ML-r2SCAN meta-GGA gives MgSc2S4 (Pnma) a zero-point energy (ZPE) of 42.8 meV per atom.

ML-r²SCAN+rVV10 gives KAg2PSe3S (Cm, No. 8) a zero-point energy (ZPE) of 28.9 meV per atom.

ML-r²SCAN+rVV10 gives HfTi2Ni4Sb4 (I-42m, No. 121) a zero-point energy (ZPE) of 34.4 meV per atom.

ML-r2SCAN meta-GGA predicts that LaGaAlN3 (Cc, No. 9) has a zero-point energy (ZPE) of 71.3 meV per atom.

ML-r²SCAN+rVV10 predicts that LiBaMgInTe3 (R3m, No. 160) has a zero-point energy (ZPE) of 23.3 meV per atom.

ML-r2SCAN meta-GGA predicts that ordered Ba0.5Sr0.5Ti2Zn2 (Fmm2, No. 42) has a zero-point energy (ZPE) of 27.1 meV per atom.

ML-r2SCAN meta-GGA gives PdFe6Ga6 (Immm, No. 71) a zero-point energy (ZPE) of 33.3 meV per atom.

ML-r2SCAN meta-GGA predicts that Sr3Cd2 (R-3) has a zero-point energy (ZPE) of 13.8 meV per atom.

ML-r²SCAN+rVV10 gives Cs3Lu2Br9 (R-3c, No. 167) a zero-point energy (ZPE) of 16.2 meV per atom.

ML-r2SCAN meta-GGA gives Mn3Ge6O9N4 (Pbcm, No. 57) a zero-point energy (ZPE) of 74.2 meV per atom.

ML-r2SCAN meta-GGA gives BaGa2SnS6 (P1) a zero-point energy (ZPE) of 37.3 meV per atom.

ML-r²SCAN+U predicts that Al2Ta4O9 (C2/c, No. 15) has a zero-point energy (ZPE) of 74.4 meV per atom.

ML-r2SCAN meta-GGA predicts that AgSrBP2O8 (P-1, No. 2) has a zero-point energy (ZPE) of 94 meV per atom.

ML-r²SCAN+rVV10 gives InSeBrN6O15 (P21, No. 4) a zero-point energy (ZPE) of 101 meV per atom.

ML-r²SCAN+U gives ScGeO4 (Fddd, No. 70) a zero-point energy (ZPE) of 73.9 meV per atom.

ML-r2SCAN meta-GGA gives Li2CuSe2O8 (P-1, No. 2) a zero-point energy (ZPE) of 75 meV per atom.

ML-r²SCAN+rVV10 predicts that Ni4W9Se3S23 (Imm2) has a zero-point energy (ZPE) of 46.7 meV per atom.

ML-r2SCAN meta-GGA predicts that ErCuAsO4 (C2/c, No. 15) has a zero-point energy (ZPE) of 61.7 meV per atom.

ML-r2SCAN meta-GGA gives La6In2ON (Fm-3m) a zero-point energy (ZPE) of 25.4 meV per atom.

ML-r2SCAN meta-GGA predicts that Cu3NbPoSe3 (R3m, No. 160) has a zero-point energy (ZPE) of 27.3 meV per atom.

ML-r2SCAN meta-GGA gives YPtSb (Pnma) a zero-point energy (ZPE) of 21.9 meV per atom.

ML-r2SCAN meta-GGA gives SrHfGe3O9 (P-6c2, No. 188) a zero-point energy (ZPE) of 71.9 meV per atom.

ML-r²SCAN+U gives V2NbPd3O8 (P-1, No. 2) a zero-point energy (ZPE) of 65.2 meV per atom.

ML-r²SCAN+rVV10 predicts that Cs2Se (Pnma) has a zero-point energy (ZPE) of 12.4 meV per atom.

ML-r2SCAN meta-GGA gives SrMgCuO3 (P-4m2, No. 115) a zero-point energy (ZPE) of 57.6 meV per atom.

ML-r2SCAN meta-GGA predicts that Ti2NiAs2 (P63/mmc, No. 194) has a zero-point energy (ZPE) of 36.6 meV per atom.

ML-r2SCAN meta-GGA predicts that Ti5Ge6N4 (Fddd, No. 70) has a zero-point energy (ZPE) of 52.1 meV per atom.

ML-r2SCAN meta-GGA predicts that Cd2AsCl2 (P-4, No. 81) has a zero-point energy (ZPE) of 24.1 meV per atom.

ML-r²SCAN+rVV10 predicts that PdMn8S16 (P-3m1) has a zero-point energy (ZPE) of 42.7 meV per atom.

ML-r²SCAN+U gives Mg25V5ZnGeO32 (C2/c, No. 15) a zero-point energy (ZPE) of 70.8 meV per atom.

ML-r²SCAN+U gives LiSrNiF6 (P-31c, No. 163) a zero-point energy (ZPE) of 50.3 meV per atom.

ML-r2SCAN meta-GGA gives SrTi2F10 (C2/c, No. 15) a zero-point energy (ZPE) of 55.6 meV per atom.